melt-quenched amorphous Mg0.57Si0.43O1.23N0.14 / ML-r²SCAN (remark: a learned potential made the glass) / estimated energy gap including band tails: 3.55 eV
melt-quenched amorphous Si0.85Al0.08Sc0.07O1.7N0.15 / ML-r²SCAN (remark: a learned potential made the glass) / estimated energy gap including band tails: 3.94 eV